Surrogate-model predictions

cubic CsHgF3(100) with a rutile-type IrO2(110) overlayer; ML-r2SCAN+rVV10 (remark: this method failed a lab check: work of separation); work of separation 1.72 J/m²
hexagonal WC(10-10) with a tetragonal TiAl3(001) overlayer; ML-r2SCAN+rVV10; work of separation 4.46 J/m²
cubic LiI(110) with a tetragonal Cu2HgSiTe4(103) overlayer; ML-r2SCAN+rVV10; work of separation 0.27 J/m²
ε-ZnO2H2(001) with a tetragonal Nb4N5(001) overlayer; ML-r2SCAN+rVV10 (remark: this method failed a lab check: work of separation); work of separation 1.57 J/m²
trigonal CaMg2N2(10-11) with a trigonal Pr2O2Se(0001) overlayer; ML-r2SCAN+rVV10; work of separation 1.05 J/m²
Pnma IrGe(001) on Fm-3m HoTe(100); ML-r2SCAN+rVV10; work of separation 1.8 J/m²
tetragonal Mo5Si3(101) with a Cu3Au-type VIr3(111) overlayer; ML-r2SCAN+rVV10; work of separation 5.07 J/m²
tetragonal CoSn2(110) with a face-centered cubic Rh(100) overlayer; ML-r2SCAN+rVV10; work of separation 3.59 J/m²
monoclinic NdSe2(100) with a hexagonal WC(10-10) overlayer; ML-r2SCAN+rVV10 (remark: this method failed a lab check: work of separation); work of separation 1.53 J/m²
orthorhombic Sr2Nb2O7(010) with a cubic ZnGa2O4(110) overlayer; ML-r2SCAN+rVV10; work of separation 1.02 J/m²
orthorhombic AgCuS(110) with a tetragonal AgLaOS(001) overlayer; ML-r2SCAN+rVV10; work of separation 1.64 J/m²
triclinic Te3SeO8(001) with a trigonal TiSe2(0001) overlayer; ML-r2SCAN+rVV10 (remark: this method failed a lab check: work of separation); work of separation 0.22 J/m²
WB(110) (α-MoB type)/Pt(111) interface; ML-r2SCAN+rVV10 (remark: this method has passed no lab check, and failed one on pairs that react); work of separation 4.26 J/m²
cubic ScPdSb(110) with a cubic Ir3Ge7(110) overlayer; ML-r2SCAN+rVV10 (remark: this method failed a lab check: work of separation); work of separation 2.19 J/m²
R-3m RbHoS2(10-14) on Fm-3m SnTe(111); ML-r2SCAN+rVV10; work of separation 0.45 J/m²
rhombohedral Pt3Te4(0001) with a β-Mn-type Mo3Al2C(110) overlayer; ML-r2SCAN+rVV10; work of separation 1.59 J/m²
rhombohedral ZnPtF6(12-32) with a rhombohedral Al2O3(01-12) overlayer; ML-r2SCAN+rVV10; work of separation 1.54 J/m²
tetragonal Ti5Se4(100) with a cubic CoAl(110) overlayer; ML-r2SCAN+rVV10; work of separation 1.45 J/m²
cubic GeTe(110) with a cubic LaS(100) overlayer; ML-r2SCAN+rVV10 (remark: this method failed a lab check: work of separation); work of separation 1.11 J/m²
bcc Cs(100) with an orthorhombic Cu2SnTe3(010) overlayer; ML-r2SCAN+rVV10; work of separation 1.41 J/m²
oP10-CrB4(001) with a rhombohedral PdCoO2(01-12) overlayer; ML-r2SCAN+rVV10; work of separation 2.87 J/m²
face-centered cubic Ag(111) with a NaCl-type ThP(100) overlayer; ML-r2SCAN+rVV10; work of separation 1.61 J/m²
Pm-3m CuAu3(110) on I4/mmm OsAl2(110); ML-r2SCAN+rVV10 (remark: this method failed a lab check: work of separation); work of separation 2.83 J/m²
rhombohedral Bi2Se3(0001) with a cubic Li2Se(110) overlayer; ML-r2SCAN+rVV10; work of separation 0.24 J/m²